Machine-learning estimates, not calculations

| crystal | functional | remark | work of separation [J/m²] |
|---|---|---|---|
| P6/mmm YCo5 (10-10)/I4_1/amd Sn (110) stack | ML-estimated r²SCAN+rVV10 | - | 3.14 |
| Pm-3m CoAl (100)/I-43m Li3NbO4 (100) stack | ML-estimated r²SCAN+rVV10 | this method failed a lab check: work of separation | 1.76 |
| R3m NiS (10-11)/Fm-3m HfN (100) stack | ML-estimated r²SCAN+rVV10 | - | 2.31 |
| Fm-3m Mg2Sn(110) on I-42m Cu2ZnSiTe4(110) | ML-estimated r²SCAN+rVV10 | - | 0.81 |
| Ta (110) deposited on N-terminated tungsten carbide-structured TaN (10−12) | ML-estimated r²SCAN+rVV10 | this method has passed no lab check, and failed one on pairs that react | 4.52 |
| Pnma CaSnO3 (001)/P31c Ge3N4 (10-10) stack | ML-estimated r²SCAN+rVV10 | - | 2.13 |
| I4/mcm W5Si3 (101)/I4_122 CdAs2 (110) stack | ML-estimated r²SCAN+rVV10 | this method failed a lab check: work of separation | 1.77 |
| P6_3/mmc Lu (0001)/Pm-3m TiTc (110) stack | ML-estimated r²SCAN+rVV10 | - | 3.72 |